ScMg2Al5 (space group C2/m) by ML-r2SCAN meta-GGA -> longitudinal sound velocity v_L 6.92 km/s
MgTi2MnFeNi2Ag (space group P-1) by ML-r2SCAN meta-GGA -> ρ 6.71 g cm⁻³